Machine-learning estimates, not calculations

Formula & Method & Remark & Result \\
\hline
Re(0001) on top of LaInO$_{3}$(001) (orthorhombic perovskite type) & ML-estimated r²SCAN+rVV10 & this method failed a lab check: a work of adhesion's change between two substrates & work of interfacial separation per unit area 2.1 J/m² \\
Pm-3n Nb3Ge(111) on P-3m1 BaMg2Bi2(0001) & ML-estimated r²SCAN+rVV10 & this method failed a lab check: work of separation & interface separation energy 1.9 J/m² \\
NbB$_{2}$(10$\bar{1}$1)/Tc(10$\bar{1}$0) interface & ML-estimated r²SCAN+rVV10 & - & interface separation energy 4.8 J/m² \\
P6/mmm NbB2(0001) on P4/nmm LaOF(101) & ML-estimated r²SCAN+rVV10 & this method failed a lab check: work of separation & interface separation energy 1.4 J/m² \\
Cmcm BaZnOS(010) on F-43m AlSb(100) & ML-estimated r²SCAN+rVV10 & - & interface separation energy 0.8 J/m² \\
P63/mmc PdTe(10-10) on P4/nmm HfSiS(001) & ML-estimated r²SCAN+rVV10 & - & interface separation energy 0.4 J/m² \\
P63/mmc PtSb(10-10) on R-3m RbLaS2(10-11) & ML-estimated r²SCAN+rVV10 & this method failed a lab check: work of separation & interface separation energy 0.4 J/m² \\
Ti$_{2}$GaC(0001)/SrF$_{2}$(111) interface & ML-estimated r²SCAN+rVV10 & this method failed a lab check: work of separation & interface separation energy 0.9 J/m² \\
CsF(110)/Ba$_{2}$SnO$_{4}$(001) interface & ML-estimated r²SCAN+rVV10 & - & interface separation energy 0.5 J/m² \\
Pm-3m NdZn(110) on Fm-3m KCl(110) & ML-estimated r²SCAN+rVV10 & this method failed a lab check: work of separation & interface separation energy 0.5 J/m² \\
PdTe$_{2}$(0001)/Ni$_{3}$Sn$_{4}$(20$\bar{1}$) interface & ML-estimated r²SCAN+rVV10 & - & interface separation energy 1.3 J/m² \\
TiSe(10$\bar{1}$0)/Pt$_{2}$Ge$_{3}$(201) interface & ML-estimated r²SCAN+rVV10 & - & interface separation energy 1.4 J/m² \\
MoP(10$\bar{1}$0)/TaB$_{2}$(0001) interface & ML-estimated r²SCAN+rVV10 & - & interface separation energy 4.3 J/m² \\
Mo$_{3}$Si(110)/Nb$_{3}$Si$_{2}$(100) interface & ML-estimated r²SCAN+rVV10 & - & interface separation energy 4.8 J/m² \\
TaS$_{3}$(10$\bar{1}$)/TiSi(110) interface & ML-estimated r²SCAN+rVV10 & - & interface separation energy 0.9 J/m² \\
Pnma Cr3C(011) on C2/c CaAl4O7(110) & ML-estimated r²SCAN+rVV10 & this method failed a lab check: work of separation & interface separation energy 2.5 J/m² \\
K$_{2}$S$_{3}$(010)/SrMnO$_{3}$(100) interface & ML-estimated r²SCAN+rVV10 & - & interface separation energy 1.3 J/m² \\
LaSb(100)/CaWO$_{4}$(101) interface & ML-estimated r²SCAN+rVV10 & this method failed a lab check: work of separation & interface separation energy 0.8 J/m² \\
Fd-3m LaPt2(111) on P-62m Pd2Si(0001) & ML-estimated r²SCAN+rVV10 & - & interface separation energy 3.1 J/m² \\
NbC(100)/NiSb(10$\bar{1}$0) interface & ML-estimated r²SCAN+rVV10 & - & interface separation energy 0.9 J/m² \\
Hf$_{5}$Te$_{4}$(110)/NbPd$_{3}$(001) interface & ML-estimated r²SCAN+rVV10 & - & interface separation energy 2.2 J/m² \\
Zr$_{5}$Al$_{3}$C(0001)/Li$_{3}$P(10$\bar{1}$0) interface & ML-estimated r²SCAN+rVV10 & this method failed a lab check: work of separation & interface separation energy 1.8 J/m² \\
TiRu(110)/ErMg(111) interface & ML-estimated r²SCAN+rVV10 & - & interface separation energy 3.1 J/m² \\
Ti$_{8}$Se$_{3}$(001)/PtGe$_{2}$(010) interface & ML-estimated r²SCAN+rVV10 & - & interface separation energy 2.5 J/m² \\